These notes report only estimates from a machine-learned model of what the named methods would give, not calculations or measurements. Some random noise has been added.

The short answer is that the estimated r2SCAN meta-GGA bulk-to-interface transfer energy (dopant energy at the best interface site minus that in the semiconductor) for a single N interstitial in the interfacial region of RhSi (FeSi type)/SiGe (110) (remark: an idealized interface) is about -2.47 eV.
We consider B at a site normally held by Si at the boundary between SiGe (100) and a film of Ti<sub>2</sub>In<sub>5</sub> (relaxed from COD 7222709) (remark: an idealized interface), for which the estimated r2SCAN meta-GGA segregation energy (minimum dopant energy over interface sites minus its energy within the semiconductor) is about -0.74 eV.
For substitutional In on the Si site sitting between the W film and the Si (111) surface (remark: an idealized interface), we find the estimated r2SCAN meta-GGA interfacial segregation energy (energy at the preferred interface site, taking the semiconductor interior as zero) to be -1.1 eV.
Turning to the Bi_Si substitutional defect at the boundary between Si (100) and a film of TiRu (relaxed from COD 1537946) (remark: an idealized interface), the estimated r2SCAN meta-GGA bulk-to-interface segregation energy amounts to -1.1 eV.
The short answer is that the estimated r2SCAN meta-GGA segregation energy per dopant atom for B on a host lattice site at the interface between V<sub>5</sub>Si<sub>3</sub> and SiGe (100) (remark: an idealized interface) is -1.8 eV.
At the estimated r2SCAN meta-GGA level, the dopant segregation energy (positive if the dopant prefers the semiconductor interior to every interface site) for substitutional In on the Si site at the Si (111) face beneath a layer of Pd<sub>2</sub>Ge (remark: an idealized interface) is -1.01 eV.
Note on one Be atom in place of a host Si atom at the interface of SiGe (110) with an overlayer of Nb<sub>3</sub>Rh (remark: an idealized interface): segregation energy per dopant atom with estimated r2SCAN meta-GGA is -1.2 eV.
Estimated r2SCAN meta-GGA puts the minimum segregation energy (interface minus semiconductor interior, at the most favourable site) for a single Ta interstitial at an interface site in the PdGe/Ge (111) stack (remark: an idealized interface) at about -2.3 eV.
Estimated r2SCAN meta-GGA dopant segregation energy (positive if the dopant prefers the semiconductor interior to every interface site) for Ru at an interstitial site where Sc<sub>3</sub>Si<sub>5</sub> meets Si (100) (remark: an idealized interface): about -2.1 eV.
